{"formula": "non-crystalline C72H28 (mass density 1.960 g cm⁻³)", "xc": "ML-r²SCAN+rVV10", "remark": "a learned potential made the glass", "formation energy [eV/atom]": 0.27}